Properties predicted by machine learning for known or invented materials (not calculations)

Compound & Symmetry & Case & Theory & Remark & Result \\
\hline
NaGaS₂ & I-42d & Ce on the Na site (Ce_Na) & ML-r²SCAN+rVV10 with HSE06 band edges & further charges may be stable & (0/1+) defect level above the top of the valence band 3.21 eV \\
Zn₃AlAs₃ & P4/mmm & - & ML-r²SCAN+rVV10 & - & bare plasma frequency ω_pl 2.31 eV \\
AgMg(110)–KBr(001) (rock salt type) interface & - & - & ML-r²SCAN+rVV10 & this method failed a lab check & interfacial cleavage energy 0.30 J m-2 \\
AgCr3O8 & Cmc21 & - & ML-HSE & - & estimated VBM–CBM gap 2.51 eV \\
Th₇HfN₈H₈ & F-43m & (331) face & ML-r²SCAN & - & surface energy γ 1.16 J m-2 \\
amorphous (MgO)₀.₆₆(SiO₂)₀.₂₄(GeO₂)₀.₁ & - & - & ML-r²SCAN+rVV10 & a learned potential made the glass & Young modulus 110 GPa \\
C₂₁H₁₆FN & P-1 & - & ML-r²SCAN+rVV10 & - & estimated VBM–CBM gap 2.69 eV \\
RbHgSb & P6₃/mmc & - & ML-r²SCAN & - & modulus of elasticity in shear 14.9 GPa \\